| Compound | Space group | Case | Functional | Remark | Result |
|---|---|---|---|---|---|
| In2O3(110) (bixbyite type) with a Zr(0001) overlayer | - | - | ML-r²SCAN+rVV10 | this method failed a lab check | ideal work of separation 4.02 J/m² |
| TiAl-terminated antiperovskite-type Ti3AlC(111) with a TiN(001) overlayer | - | - | ML-r²SCAN+rVV10 | this method failed a lab check | ideal work of separation 2.72 J/m² |
| rhombohedral Mg4RuZn2 | No. 166 | - | ML-DFT (r2SCAN) | - | estimated E_gap 0.00 eV |
| non-crystalline Si0.79Ca0.21O0.57N0.82 | - | - | ML-r²SCAN+rVV10 | a learned potential made the glass | mass density 2.86 g cm⁻³ |
| amorphous Zn80In13Zr7 oxide | - | - | ML-DFT (r2SCAN) | a learned potential made the glass | static relative permittivity εr 14.1 |
| tetragonal La2Au3Al4Ge | No. 115 | - | ML-DFT (r2SCAN) | - | estimated E_gap 0.00 eV |
| non-crystalline SiO2–Sc2O3–TiO2–Y2O3 (53.2 mol% SiO2, 22.2 mol% Sc2O3, 20.3 mol% TiO2, 4.4 mol% Y2O3) | - | - | ML-DFT (r2SCAN) | a learned potential made the glass | ΔEf -3.25 eV/atom |
| cubic Mg3HgTe4 | No. 215 | Mg vacancy migration, ion charge: 2, path: the easiest | ML-r²SCAN+rVV10 on a learned potential's paths | - | Em 0.80 eV |
| orthorhombic Er2U6Nb3Si2B9 | No. 25 | - | ML-r²SCAN+D4 | - | shear modulus 104 GPa |
| Gd4IrZn3 | I-43m | (110) surface | ML-r²SCAN+rVV10 | - | γ_surf 1.25 J/m² |
| AlW on amorphous HfO2 with 2 O/nm² between them | - | - | ML-DFT (r2SCAN) | a learned potential made the glass; this method failed a lab check | effective work function of the metal on the dielectric 3.77 eV |
| P63/mmc PtSb(10-10) on R-3m RbYS2(10-14) | - | - | ML-r²SCAN+rVV10 with HSE06 band edges | this method failed a lab check | electron Schottky barrier 1.52 eV |